Estimated by a model fitted to DFT

According to ML-predicted r2SCAN+rVV10, an orthorhombic MoP₂(010)/fcc Pd(100) junction has a work of separation W_sep of 3.6 J/m^2.
According to ML-predicted r2SCAN+rVV10, Ru(0001) deposited on TiSi(110) (FeB structure) (remark: this method has passed no lab check, and failed one on pairs that react) has a work of separation W_sep of 4.3 J/m^2.
According to ML-predicted r2SCAN+rVV10, an orthorhombic CsS(010)/cubic Li₂S(111) junction has a work of separation W_sep of 0.3 J/m^2.
According to ML-predicted r2SCAN+rVV10, a bcc Cs(100)/tetragonal Ba₂CaWO₆(110) junction (remark: this method failed a lab check: work of separation) has a work of separation W_sep of 0.7 J/m^2.
At the ML-predicted r2SCAN+rVV10 level, a tetragonal Sn(100)/hexagonal LaGa₂(10-12) junction shows a work of separation W_sep of 1.8 J/m^2.
According to ML-predicted r2SCAN+rVV10, a cubic PbS(111)/cubic AlAs(111)A junction has a work of separation W_sep of 0.6 J/m^2.
At the ML-predicted r2SCAN+rVV10 level, Ibam Ti6Ge5(010) on Im-3m K(100) shows a work of separation W_sep of 1 J/m^2.
According to ML-predicted r2SCAN+rVV10, a rock-salt HoS(100)/marcasite-type CuSe₂(101) junction has a work of separation W_sep of 1.6 J/m^2.
According to ML-predicted r2SCAN+rVV10, a hexagonal Y₅Ge₃(10-10)/orthorhombic RuAs₂(010) junction (remark: this method failed a lab check: work of separation) has a work of separation W_sep of 2.5 J/m^2.
At the ML-predicted r2SCAN+rVV10 level, a tetragonal NbAs(101)/monoclinic V₂O₅(001) junction (remark: this method failed a lab check: work of separation) shows a work of separation W_sep of 2.5 J/m^2.
According to ML-predicted r2SCAN+rVV10, P4/mmm FePd(001) on Fm-3m BaO(100) (remark: this method failed a lab check: work of separation) has a work of separation W_sep of 2 J/m^2.
According to ML-predicted r2SCAN+rVV10, a tetragonal NbP(001)/cubic TiW(100) [bcc (100)] junction has a work of separation W_sep of 4.3 J/m^2.
According to ML-predicted r2SCAN+rVV10, a pyrite-type PdSb₂(100)/cubic ZnS(110) junction (remark: this method failed a lab check: work of separation) has a work of separation W_sep of 0.5 J/m^2.
According to ML-predicted r2SCAN+rVV10, a rhombohedral Sb(0001)/olivine-type BeAl₂O₄(100) junction (remark: this method failed a lab check: work of separation) has a work of separation W_sep of 0.5 J/m^2.
At the ML-predicted r2SCAN+rVV10 level, Fm-3m Pb(111) on P4/mmm FeNi(001) shows a work of separation W_sep of 2.4 J/m^2.
According to ML-predicted r2SCAN+rVV10, P6/mmm YSi2(11-20) on I4/mmm VNi3(001) has a work of separation W_sep of 3.4 J/m^2.
At the ML-predicted r2SCAN+rVV10 level, Pm-3n Nb3Pt(111) on Fm-3m Cu(100) shows a work of separation W_sep of 3.5 J/m^2.
According to ML-predicted r2SCAN+rVV10, a perovskite Ti₃AlC(100)/cubic ScNiSb(110) junction (remark: this method failed a lab check: work of separation) has a work of separation W_sep of 2.4 J/m^2.
At the ML-predicted r2SCAN+rVV10 level, Pm-3m KMgH3(110) on R-3m RbLaO2(10-14) shows a work of separation W_sep of 0.4 J/m^2.
According to ML-predicted r2SCAN+rVV10, I4/mmm In(001) on Fm-3m SnTe(111) (remark: this method failed a lab check: work of separation) has a work of separation W_sep of 0.6 J/m^2.
According to ML-predicted r2SCAN+rVV10, a hexagonal Tc(0001)/hexagonal La(0001) junction has a work of separation W_sep of 3.2 J/m^2.
At the ML-predicted r2SCAN+rVV10 level, P63/mmc NiSb(0001) on R-3m Bi2Te3(0001) (remark: this method failed a lab check: work of separation) shows a work of separation W_sep of 1.4 J/m^2.
According to ML-predicted r2SCAN+rVV10, a hexagonal Zr(10-11)/tetragonal Cu₂CdSiTe₄(001) junction (remark: this method failed a lab check: work of separation) has a work of separation W_sep of 2.4 J/m^2.
According to ML-predicted r2SCAN+rVV10, Pm-3m ZrRh3(100) on Fd-3m Ge(100) (remark: this method failed a lab check: work of separation) has a work of separation W_sep of 4.4 J/m^2.